{"compound": "(WO3)0.564(Bi2O3)0.227(TeO2)0.209 glass", "method": "ML-r2SCAN+rVV10", "remark": "a learned potential made the glass", "energy of formation [eV per atom]": -1.85}
{"compound": "BeLaKTeO6", "space_group": "R3, rhombohedral", "method": "ML-hybrid DFT (HSE06)", "estimated band gap [eV]": 4.72}
{"compound": "SrHoTaAs2O10", "space_group": "P312", "system": "at 300 K", "method": "ML-DFT (r2SCAN)", "lattice thermal conductivity without isotope scattering [W/(m K)]": 2.72}
{"compound": "Ag2BaSiF8", "space_group": "P2/m, monoclinic", "method": "ML-DFT (r2SCAN)", "m_e* [m0]": 0.61}
{"compound": "Ti2AlN(0001)/AlSb(100)", "method": "ML-r2SCAN+rVV10", "remark": "this method failed a lab check", "ideal work of separation [J m⁻²]": 3.04}
{"compound": "GdYO2Cl2", "space_group": "P4mm", "method": "ML-hybrid DFT (HSE06)", "high-frequency dielectric constant ε_∞": 3.88}
{"compound": "Sb2OS2 (antimony oxysulfide)", "space_group": "Pnma, orthorhombic", "method": "ML-r2SCAN+rVV10", "estimated band gap [eV]": 1.24}
{"compound": "PbTiO3/Y0.5Bi0.5ScO3 heterojunction on Ba0.5Ca0.5SnO3(001)", "method": "an ML model of a dielectric-dependent hybrid with spin–orbit coupling", "remark": "this method failed a lab check", "conduction-band offset (Y0.5Bi0.5ScO3 minus PbTiO3) [eV]": 1.66}
{"compound": "Al(110)/Pd3B(001)", "method": "ML-r2SCAN+rVV10", "remark": "this method failed a lab check", "ideal work of separation [J m⁻²]": 3.54}
{"compound": "Pt2Ir3Fe2", "space_group": "C2/m, monoclinic", "method": "ML-DFT (r2SCAN)", "plasma energy [eV]": 3.30}
{"compound": "bilayer LiC3H3O3", "method": "ML-r2SCAN+rVV10", "remark": "this method failed a lab check", "W_sep [J m⁻²]": 0.352}
{"compound": "F dissolved in Ag at 550 K", "method": "ML-DFT (r2SCAN)", "intergranular segregation free energy [eV]": -0.62}